Surrogate-model predictions

bulk 2H-WS2, Al_W-Fe_i complex by ML-estimated HSE06 => binding energy for E_F pinned at the conduction band's bottom 1.54 eV
bixbyite Sc2O3, nearest-neighbor pair of gallium substituting for scandium and a Be_Sc substitution by ML-HSE06 (remark: shallow levels aren't counted) => transition level above valence band (0/-1) 1.16 eV
Si-I, substitutional C on the Si site directly beside P on the Si sublattice by surrogate HSE06 => Fermi-level-dependent binding energy at mid-gap -0.57 eV
baddeleyite-type HfO2, 1NN complex of substitutional N on the O site with Sn substituting for Hf by estimated HSE06 (remark: shallow levels aren't counted) => energy of the +2/-1 transition below the conduction band bottom 3.95 eV
Ga2O3 in C2/m, +4 state of diffusing Pd interstitials, β-phase by ML-estimated r2SCAN => energy barrier for diffusion (excluding formation) 1.5 eV
α-Al2O3, nearest-neighbor pair of a copper interstitial and lanthanum on the aluminum site by ML-predicted HSE06 => Fermi-level-dependent binding energy at mid-gap 0.31 eV
wurtzite AlN in P63mc, substitutional Na on the Al sublattice beside As substituting for N by ML-HSE06 => neutral complex dissociation energy 2.47 eV
ceria (CeO2) in Fm-3m, interstitial N atom and an empty Ce lattice site side by side by ML-estimated HSE06 => complex binding energy, v_Ce(-1) + N_i(+2) → v_Ce–N_i(+1) 4.2 eV
romarchite (SnO), substitutional N on the O site as a nearest neighbour of N substituting for O by surrogate HSE06 (remark: shallow levels aren't counted) => transition level above valence band (0/-1) 0.35 eV
quartz (SiO2) in P3221, interstitial Cu atom with P on the O sublattice as its nearest neighbour by ML-predicted HSE06 => binding energy (positive if they attract) (between neutral defects) 4.49 eV
monoclinic ZrO2, Pd_i in charge state +1 by ML-predicted r2SCAN => activation energy for migration 2.74 eV
crystalline InGaZnO4, with Ga and Zn ordered in rows, complex of substitutional Mg on the In sublattice and Sn substituting for In by ML-HSE06 => pair binding energy at total charge 0 0.36 eV
wurtzite GaN in P63mc, Fe atom occupying a Ga site paired with a Cl_i interstitial by estimated HSE06 => binding energy (positive if they attract) (Fe_Ga(0) + Cl_i(+1) → Fe_Ga–Cl_i(+1)) 0.38 eV
tetragonal SrTiO3 in I4/mcm, one Ti atom in an interstitial position as a nearest neighbour of one Si atom in place of a host Ti atom by surrogate HSE06 (remark: shallow levels aren't counted) => ε(+3/+2) − E_V 3.16 eV
zinc-blende AlAs, bromine substituting for arsenic paired with substitutional tin on the aluminum sublattice by ML-HSE06 (remark: shallow levels aren't counted) => position of the +1/0 level above the VBM 1.97 eV
bixbyite Y2O3, Be_Y-Ta_Y pair by estimated HSE06 (remark: shallow levels aren't counted) => 0/-1 charge-state transition energy above the VBM 5.02 eV
zinc-blende InP in F-43m, first-neighbour pair formed by an interstitial N atom and one S atom in place of a host P atom by ML-HSE06 => binding energy (positive if they attract) (Fermi level at mid-gap) 0.42 eV
zinc-blende GaAs in F-43m, N on As's site next to interstitial C by surrogate HSE06 => charge-neutral pair binding energy 1.25 eV
h-BN in P63/mmc, O on the N site next to an extra, interstitial Cl atom by ML-estimated HSE06 => binding energy (positive if they attract) (Fermi level at mid-gap) 1.35 eV
Cu2O in Pn-3m, S(i), q = 0, cuprite by ML-predicted r2SCAN => kinetic barrier to long-range diffusion 0.48 eV
HfZrO4 in Pc, Fe on Zr's site next to Ti on Hf's site, an ordered alloy by ML-HSE06 => association energy for Fe_Zr(-2) + Ti_Hf(0) → Fe_Zr–Ti_Hf(-2) 0.2 eV
2H-MoS2 in P63/mmc, Be on Mo's site next to Sn on Mo's site by estimated HSE06 (remark: shallow levels aren't counted) => transition level above valence band (-2/-3) 1.34 eV
2H-WSe2 in P63/mmc, extra F atom between lattice sites in the first coordination shell of substitutional Na on the W site by ML-predicted HSE06 (remark: shallow levels aren't counted) => -1/-2 level, VBM-referenced 0.61 eV
TiC in Fm-3m, vacancy-assisted Pd on Ti sites (with V_Ti), rock-salt by ML-predicted r2SCAN => long-range migration barrier 4.74 eV